Machine-learning estimates, not calculations

At the ML-estimated hybrid DFT (HSE06) level, the Cr interstitial paired with the H interstitial in α-quartz GeO$_2$ (P3$_1$21, #152) shows a binding energy for (Cr$_{i}$–H$_{i}$)$^{2+}$ from Cr$_{i}^{+}$ + H$_{i}^{+}$ (energy cost of separating the pair) of -0.48 eV.
At the ML-predicted hybrid DFT (HSE06) level, Si substituting for As paired with the C interstitial in zinc-blende GaAs shows a binding energy for (Si$_{As}$–C$_{i}$)$^{0}$ from Si$_{As}^{-}$ + C$_{i}^{+}$ (energy cost of separating the pair) of 0.95 eV.